Machine-learning estimates for known or invented materials (not simulated directly):

ML-r²SCAN+rVV10 with HSE06 band edges run on Ir(111)/ilmenite-structured MgTiO₃(0001) finished: n-type Schottky barrier height = 3.01 eV